According to ML-RPBE, the (110) surface of Ca4PtCu3 (space group Pmm2) has a RPBE adsorption energy of H of -0.4 eV.